Machine-learning estimates, not calculations

Nb3Au(110)/ZnGeN2(010) junction by ML-predicted r2SCAN+rVV10 (remark: this method failed a lab check: work of separation) → ideal work of separation 3.6 J/m2
K(100)/PbS(100) junction by ML-predicted r2SCAN+rVV10 (remark: this method failed a lab check: work of separation) → ideal work of separation 0.39 J/m2
BaMoO3(100)/NaF(100) junction by ML-predicted r2SCAN+rVV10 (remark: this method failed a lab check: work of separation) → ideal work of separation 0.84 J/m2
P63/mmc Mg(10-11) on P42/mmc PtS(112) by ML-predicted r2SCAN+rVV10 (remark: this method failed a lab check: work of separation) → ideal work of separation 2.66 J/m2